- monoclinic HfNb2 (101) (P21/m): ML-r2SCAN+rVV10 WF 3.86 eV
- Sr2ReIr3 (R-3m), (01-12) surface: ML-r²SCAN WF 2.98 eV